Predictions of a model fitted to DFT.

1. amorphous Ge20As15Si19Se46: ML-r2SCAN+D3 (remark: a learned potential made the glass) energy of formation per atom -0.16 eV/atom
2. a-As30Ge17Ga9S44: ML-r2SCAN+D3 (remark: a learned potential made the glass) energy of formation per atom -0.21 eV/atom